# Approximate values from a learned model

Cl9CsNiVY in P2_12_12_1 | ML-r2SCAN+U | separation between the lowest conduction band and the next one of the same spin: 0.0 eV
Ba6O21Ti6W in P31c | ML-r2SCAN | band gap pressure coefficient: -1 meV/GPa
Sr2GeSbAs in P21/m | ML-r2SCAN+rVV10 | interband ε2 at 1.25 eV: 7
Cs3Cd2Br5Cl2 in I4/mmm | ML-HSE06 | predicted smallest same-k valence-to-conduction gap with SOC: 3.2 eV
MnFe3Cu8Si4S16 in P1, at 300 K | ML-r2SCAN | lattice thermal conductivity: 4 W/(m·K)
Ni2P2S6 in R-3 | ML-r2SCAN+rVV10 | arithmetic mean of the phonon frequencies: 271 1/cm
Cu5Mo in Cmmm | ML-r2SCAN | interband ε2 at 0.5 eV: 57
AlLiO4Ti in Imma | ML-r2SCAN | r2SCAN gap without SOC: 3.1 eV
FeGaLu in Amm2 | ML-r2SCAN | E(lowest non-FM order) − E(FM): -1 meV per magnetic atom
FeHfNi in Imm2 | ML-r2SCAN | net magnetization: 0.66 μB per atom
MgS0.1875Se0.8125–In0.75Ga0.25As0.625P0.375 heterointerface grown on ZnSe0.0625Te0.9375(001) | ML-HSE06 with spin–orbit coupling | predicted Eg(first layer): 3.3 eV
InTi2Cl7 in P21/m | ML-r2SCAN+U+rVV10 | ωLO,max at Γ: 383 1/cm
Mn5RuZr2 in Pbam | ML-r2SCAN | interband ε2 at 0.5 eV: 61
Fm-3m LiCl(100) on R-3 CaSnO3(10-14), fit 3 | ML-r2SCAN+rVV10 | minimum interfacial distance: 1.8 Å
Al4BiInSb4 in P3m1, Al_{In} | ML-r2SCAN+rVV10 with HSE06 band edges (remark: further charges may be stable) | E_CBM - E(0/-): 0.0 eV
CrGaV in Pnma | ML-r2SCAN | negative of the ratio of the real to the imaginary part of the permittivity at 633 nm: 0.0
F2O5Sr3Y2 in I4/mmm | ML-r2SCAN | vm: 3.2 km/s
TaPd2Co5 in I4/mmm | ML-r2SCAN | product of resistivity and electron mean free path along the most favourable axis: 11 ×10⁻¹⁶ Ω m²
glassy Al-Y-O-N (cation ratio Al:Y = 75:25, N/(N+O) = 0.3) | ML-r2SCAN+rVV10 (remark: a learned potential made the glass) | mean bond length ⟨d⟩: 2.00 Å
Zr2PtSi3 in Fmmm | ML-r2SCAN | cell volume per atom: 17 Å^3/atom
AlCaO4Y in C2 | ML-r2SCAN | electron effective mass along c: 0.7 m_0
AgAl3C4O12 in C2, 300 K | ML-r2SCAN | frequency ω at which the normalized cumulative κL reaches 50%: 95 1/cm
GeNaPt in P-6m2 | ML-r2SCAN+rVV10 | K/μ: 2.7
La2NiO6Zn in C2/m | ML-r2SCAN | r2SCAN gap without SOC: 1.0 eV